Estimates, from a fitted model

Columns: ML-estimated melting point [kelvin]; ML-estimated volume per atom [Å³ per atom]; ML-estimated Debye temperature [K]
KPb₄SeBr₇: 761 31.4 130
fluorine: 78.0 15.15 160
Gd₄O₇: 2619 14.75 370
ZnIn₂SiS₆: 1312 22.5 270
Sr₃AsCl₃: 1485 31.0 260
Rb2Bi4S7: 994 28.7 180
K₃Nb₂AgTe₁₂: 914 33.8 140
Br₆PrRb₃: 975 40.1 130